Estimates from a network trained on simulations (not simulated directly).

CuBiO2 (P21/m), Ba_Cu by ML-r2SCAN+rVV10 with HSE06 band edges (remark: further charges may be stable) => charge-state transition level (+/0) referenced to the VBM 1.82 eV
monolayer ZrS2 on Mo(110) by ML-r2SCAN+rVV10 => ideal work of separation (unrelaxed) 2.50 J/m²
Ca4CdAs8 (C2/m) by ML-DFT (r2SCAN) => low-frequency dielectric constant 18.5
V2C/AlGaAs2(001) interface by ML-DFT (r2SCAN) => specific interface energy γi 1.55 J/m²
Cr2GeO4 (P4122) by ML-hybrid DFT (HSE06) => high-frequency relative permittivity 4.89
Pt19Cu6 (C2/m), neutral V_Cu, Cu-rich by ML-DFT (r2SCAN) => ΔEf 1.07 eV
Ca6Sb2Te3 (C2/m) by ML-r2SCAN+rVV10 => E_f -1.50 eV atom⁻¹
HfTe2/1L GaTe by ML-r2SCAN+rVV10 with HSE06 band edges (remark: this method failed a lab check) => barrier height ΦBn 1.28 eV
Ni/Si(100) interface, with Ba segregated at the interface by ML-DFT (r2SCAN) => specific interface energy γi -0.81 J/m²
Pd2Co2In4La9Ba3 (P21/m) by ML-DFT (r2SCAN) => estimated energy band gap 0.00 eV
Pd8Zn4Cd3RuSb16 (I-4) by ML-hybrid DFT (HSE06) => estimated energy band gap 0.00 eV
amorphous Zr52Fe30P18 by ML-DFT (r2SCAN) (remark: a learned potential made the glass) => mass density (ρ) 6.56 g/cm^3